Machine-learning estimates, not calculations

Task: estimate the ML-r²SCAN+rVV10 result for cubic Na2O(110) on orthorhombic InS(010).
Answer: work of separation 1.1 J/m²

Q: What does ML-r²SCAN+rVV10 give for I4/mmm In(001) on Pnnm RuSb2(110) (remark: this method failed a lab check: work of separation)?
A: The work of separation is 1.3 J/m².

Task: estimate the ML-r²SCAN+rVV10 result for the interface between Y(0001) and SnO2(100) (rutile type) (remark: this method failed a lab check: a work of adhesion's change between two substrates).
Answer: work of separation 5.9 J/m²

Q: What does ML-r²SCAN+rVV10 give for orthorhombic CaTi2O4(010) on orthorhombic Cu2ZnSiS4(110) (remark: this method failed a lab check: work of separation)?
A: The work of separation is 1.3 J/m².

Q: What does ML-r²SCAN+rVV10 give for cubic Yb(100) on trigonal MgI2(0001) (remark: this method failed a lab check: work of separation)?
A: The work of separation is 0.3 J/m².

Task: estimate the ML-r²SCAN+rVV10 result for cubic Ir(110) on rhombohedral Bi(0001).
Answer: work of separation 2.7 J/m²

Task: estimate the ML-r²SCAN+rVV10 result for orthorhombic Ti3B4(001) on cubic CeO2(110) (remark: this method failed a lab check: work of separation).
Answer: work of separation 2.8 J/m²

Task: estimate the ML-r²SCAN+rVV10 result for cubic Fe3Al(110) on hexagonal Co(0001).
Answer: work of separation 5.1 J/m²

Q: What does ML-r²SCAN+rVV10 give for cubic SrHg(110) on orthorhombic SrHfO3(010) (remark: this method failed a lab check: work of separation)?
A: The work of separation is 1.1 J/m².

Task: estimate the ML-r²SCAN+rVV10 result for Cmcm CaAg(001) on P3121 GeO2(10-10) (remark: this method failed a lab check: work of separation).
Answer: work of separation 3.2 J/m²

Task: estimate the ML-r²SCAN+rVV10 result for rhombohedral Ba3Nb2O8(01-12) on cubic BaSnO3(110).
Answer: work of separation 1.4 J/m²

Task: estimate the ML-r²SCAN+rVV10 result for P42/nmc ZrO2(001) on Fm-3m Xe(110).
Answer: work of separation 0.2 J/m²

Task: estimate the ML-r²SCAN+rVV10 result for Pmn21 TaIrTe4(001) on P63/mmc NiSb(10-11).
Answer: work of separation 1.2 J/m²

Q: What does ML-r²SCAN+rVV10 give for orthorhombic TiSi(110) on rhombohedral GaF3(01-12) (remark: this method failed a lab check: work of separation)?
A: The work of separation is 1.2 J/m².

Task: estimate the ML-r²SCAN+rVV10 result for cubic AlP(100) on tetragonal BaSrTi2O6(110) [perovskite (100)].
Answer: work of separation 1.8 J/m²

Task: estimate the ML-r²SCAN+rVV10 result for hexagonal AlN(0001)A on cubic Cu2O(111).
Answer: work of separation 2.6 J/m²

Q: What does ML-r²SCAN+rVV10 give for orthorhombic Ag3Sn(100) on cubic Mo(110)?
A: The work of separation is 3.2 J/m².

Q: What does ML-r²SCAN+rVV10 give for hexagonal MoN(11-20) on hexagonal Hf3Al3C5(0001)?
A: The work of separation is 3.5 J/m².

Q: What does ML-r²SCAN+rVV10 give for cubic YNi2(111) on hexagonal Pt2B(0001)?
A: The work of separation is 4 J/m².

Q: What does ML-r²SCAN+rVV10 give for cubic FeRh(110) on monoclinic BiSe2(100) (remark: this method failed a lab check: work of separation)?
A: The work of separation is 2.3 J/m².

Q: What does ML-r²SCAN+rVV10 give for cubic HoTl(110) on cubic Pd(111)?
A: The work of separation is 3.7 J/m².

Q: What does ML-r²SCAN+rVV10 give for cubic CaSe(100) on rhombohedral Ca2PI(10-14)?
A: The work of separation is 0.4 J/m².

Task: estimate the ML-r²SCAN+rVV10 result for cubic Nb3Au(110) on tetragonal Ti5Te4(100).
Answer: work of separation 2.1 J/m²

Task: estimate the ML-r²SCAN+rVV10 result for the interface between Au(001) and BaO-terminated BaZrO3(001) (cubic perovskite type) (remark: this method failed a lab check: a work of adhesion's change between two substrates).
Answer: work of separation 0.8 J/m²

Q: What does ML-r²SCAN+rVV10 give for rhombohedral PtCoO2(0001) on orthorhombic ZrO2(100) (remark: this method failed a lab check: work of separation)?
A: The work of separation is 2.8 J/m².

Q: What does ML-r²SCAN+rVV10 give for orthorhombic Mg2SiO4(101) on tetragonal LaSF(001)?
A: The work of separation is 1 J/m².

Task: estimate the ML-r²SCAN+rVV10 result for tetragonal Sn(100) on cubic HgPo(110).
Answer: work of separation 1 J/m²

Q: What does ML-r²SCAN+rVV10 give for Pmmn Cu3Al(021) on I41/amd Mg2NF(100) (remark: this method failed a lab check: work of separation)?
A: The work of separation is 1.5 J/m².

Q: What does ML-r²SCAN+rVV10 give for cubic ScAl3(110) on cubic Ta(100)?
A: The work of separation is 3.8 J/m².

Q: What does ML-r²SCAN+rVV10 give for rhombohedral CdCl2(0001) on cubic Ca3PN(110)?
A: The work of separation is 0.5 J/m².

Q: What does ML-r²SCAN+rVV10 give for TiAl(101) on MgF2(101) (rutile structure) (remark: this method failed a lab check: a work of adhesion's change between two substrates)?
A: The work of separation is 0.6 J/m².

Q: What does ML-r²SCAN+rVV10 give for orthorhombic PtSi(100) on cubic LaPb3(111)?
A: The work of separation is 2 J/m².